Estimates for ideal, clean interfaces

compound; functional; remark; interfacial work of separation [J/m²]
Ti3Al(10-10) (P6_3/mmc) deposited on CaZn2As2(0001) (P-3m1); ML-estimated r2SCAN+rVV10; this method failed a lab check: work of separation; 2.47
I41md NbP(001) on Pbcn V2C(111); ML-estimated r2SCAN+rVV10; -; 4.74
CuAl2-structured Ni2B(101)/Ir(001) interface; ML-estimated r2SCAN+rVV10; this method has passed no lab check, and failed one on pairs that react; 4.94
NbIr(101) (P4/mmm) deposited on Hf(0001) (P6_3/mmc); ML-estimated r2SCAN+rVV10; -; 4.79
WSi2(110) (I4/mmm) deposited on Nb3B2(110) (P4/mbm); ML-estimated r2SCAN+rVV10; -; 4.56
P4/mbm Hf3Si2(110) on Pnma LaFeO3(110); ML-estimated r2SCAN+rVV10; this method failed a lab check: work of separation; 2.98
Sb2Te2Se(0001) (R-3m) deposited on Ag2BaS2(0001) (P-3m1); ML-estimated r2SCAN+rVV10; -; 0.55
Ti2AlC(0001) (P6_3/mmc) deposited on LaTaO4(100) (P2_1/c); ML-estimated r2SCAN+rVV10; this method failed a lab check: work of separation; 2.11
TiB(101) (Pnma) deposited on Cs2HgO2(110) (I4/mmm); ML-estimated r2SCAN+rVV10; this method failed a lab check: work of separation; 3.45
P63/mmc RhTe(10-10) on R-3m RbErS2(10-14); ML-estimated r2SCAN+rVV10; this method failed a lab check: work of separation; 0.4
Ca3BiN(100) (Pm-3m) deposited on Ba2ZnSb2(010) (Ibam); ML-estimated r2SCAN+rVV10; -; 0.75
P-6m2 WN(0001) on P6/mmm YB2(10-11); ML-estimated r2SCAN+rVV10; -; 5.25
Pd(111) on Na2O(110) (antifluorite structure); ML-estimated r2SCAN+rVV10; this method failed a lab check: a work of adhesion's change between two substrates; 1.24
TiW(111) (Fd-3m) [bcc (111)] deposited on ThIr5(11-21) (P6/mmm); ML-estimated r2SCAN+rVV10; -; 5.24
Pnma Ni2Ge(100) on Pm-3m MgAu(100); ML-estimated r2SCAN+rVV10; -; 2.47
PtTe(0001) (R-3m) deposited on CeO2(111) (Fm-3m); ML-estimated r2SCAN+rVV10; this method failed a lab check: work of separation; 0.59
PaN(100) (Fm-3m) deposited on Al2O3(11-23) (R-3c); ML-estimated r2SCAN+rVV10; this method failed a lab check: work of separation; 1.76
Pbca ZnSb(001) on Pmc21 AlGaN2(010) [wurtzite (10-10)]; ML-estimated r2SCAN+rVV10; -; 1.05
V-terminated aluminium diboride-structured VB2(0001)/Rh(111) interface; ML-estimated r2SCAN+rVV10; this method has passed no lab check, and failed one on pairs that react; 6.19
Ni3Ge(111) (Pm-3m) deposited on In(101) (I4/mmm); ML-estimated r2SCAN+rVV10; -; 2.23
Cr(111) (Im-3m) deposited on LaSeF(10-12) (P6_3/mmc); ML-estimated r2SCAN+rVV10; this method failed a lab check: work of separation; 1.43
YSi2(103) (I4_1/amd) deposited on Ni3N(0001) (P6_322); ML-estimated r2SCAN+rVV10; -; 3.68
I-4 ZnAl2Se4(100) on P-4m2 AlInP2(001) [zincblende (100)]; ML-estimated r2SCAN+rVV10; -; 0.41
HoRh(100) (Pm-3m) deposited on Al(100) (Fm-3m); ML-estimated r2SCAN+rVV10; -; 4.1